AlGeP3 [Pnma] by ML-r2SCAN → static k value 18